Rough figures, taken from calculations and perturbed at random.

[approximate r2SCAN] The unrelaxed work of separation for a Hf3Mg/a-Al2O3 stack (remark: a learned potential made the glass) is 2.9 J/m².
For MoSSe monolayer (S side down) in contact with Td-WTe2, the approximate r2SCAN+rVV10 unrelaxed work of separation is about 0.2 J/m².
As for an Ir3Cd/a-Al2O3 stack (remark: a learned potential made the glass), the unrelaxed work of separation with approximate r2SCAN comes out at about 1.5 J/m².
The value we adopt for the approximate r2SCAN unrelaxed work of separation of a Mo3V/a-HfO2 stack (remark: a learned potential made the glass) is 2.19 J/m².
